None of the values below was calculated or measured; each is a machine-learned estimate of what the named method would yield. Some random noise has been added.

Evaluating the bulk-to-interface segregation energy for an extra Zn atom between lattice sites at the interface between yttrium and silicon (110) (remark: an idealized interface) with ML-r²SCAN gives -3.00 eV.
Result for a single Ti interstitial at the plane of contact between rhenium monosilicide and silicon (111) (remark: an idealized interface), ML-r²SCAN level, segregation energy (best interface site versus semiconductor bulk, negative values favour pile-up): about -1.81 eV.
The solute segregation energy (energy with the dopant at its preferred interface site less that with it in the semiconductor) that ML-r²SCAN assigns to one W atom in an interstitial position placed at the ruthenium diboride (relaxed from COD 1510818)-on-germanium (100) interface (remark: an idealized interface) is -3.2 eV.
Density functional theory with ML-r²SCAN puts the segregation energy (final minus initial energy as the dopant leaves the semiconductor interior for the best interface site) for the Fe interstitial at the boundary between silicon (111) and a film of zirconium monogermanide (FeB type) (remark: an idealized interface) at -2.3 eV.
With ML-r²SCAN, the segregation energy for an interstitial Sc atom at the interface that silicon (100) forms with TiPdGe (remark: an idealized interface) is -2.2 eV.
ML-r²SCAN | the Ti3Pt5/silicon (110) interface with Fe at an interstitial site (remark: an idealized interface) | interfacial segregation energy | -1.89 eV
With the ML-r²SCAN functional, the interface segregation energy for Ni at an interstitial site at the interface between gold and SiGe (100) (remark: an idealized interface) works out to about -0.9 eV.
At the ML-r²SCAN level, the dopant segregation energy for a single Zr interstitial at the plane of contact between amorphous Ga0.9Al0.1O1.5 and silicon (100) (remark: an idealized interface; a learned potential made the glass) is -2.5 eV.
Based on ML-r²SCAN, the segregation energy (final minus initial energy as the dopant leaves the semiconductor interior for the best interface site) for the Cr interstitial at the amorphous Al2Mg2O5/silicon (100) interface (remark: an idealized interface; a learned potential made the glass) is estimated at 0.48 eV.
For a single Cr interstitial at the interface between amorphous Hf0.5Zr0.5O1.45N0.36 and silicon (100) (remark: an idealized interface; a learned potential made the glass), ML-r²SCAN gives the interface segregation energy as -1.1 eV.
Method: ML-r²SCAN; property: segregation energy; structure: the IrSn2/silicon (110) heterointerface hosting an interstitial Mo atom (remark: an idealized interface); value: about -2.4 eV.
Modelling substitutional C on the Si site at the interface of amorphous Al2Hf2O7 on silicon (100) (remark: an idealized interface; a learned potential made the glass) with ML-r²SCAN, one finds that the segregation energy (minimum dopant energy over interface sites minus its energy within the semiconductor) is about -0.9 eV.
ML-r²SCAN | Mg occupying one Ge site at the buried interface of molybdenum-covered germanium (110) (remark: an idealized interface) | segregation energy per dopant atom | about -2.22 eV
We report the ML-r²SCAN minimum segregation energy (interface minus semiconductor interior, at the most favourable site) for an extra Mn atom between lattice sites at the interface that germanium (110) forms with cobalt (remark: an idealized interface) as -3.4 eV.
The ML-r²SCAN data give the dopant segregation energy (best interface site relative to the semiconductor interior, negative if the interface is preferred) for the gadolinium monosilicide/silicon (110) heterointerface hosting the vanadium interstitial (remark: an idealized interface) as -1.90 eV.
The dopant segregation energy (best interface site relative to the semiconductor interior, negative if the interface is preferred) obtained with ML-r²SCAN for Sb substituting for Si placed at the platinum-on-SiGe (110) interface (remark: an idealized interface) is -0.98 eV.
The segregation energy (best interface site versus semiconductor bulk, negative values favour pile-up) for Zn on the Si sublattice at the interface of silicon (100) with an overlayer of tungsten digermanide (MoSi2 type) (remark: an idealized interface), according to ML-r²SCAN, is -1.7 eV.
